Surrogate-model predictions

We ran ML-r2SCAN+rVV10 on a hexagonal NbN(10$\bar{1}$1)/AuSn(0001) stack and found that its interfacial work of separation is 2.8 J/m2. When Pm-3m ThRh3(111) on Pnnm PtGe2(010) is calculated with ML-r2SCAN+rVV10, the interfacial work of separation is 3.08 J/m2.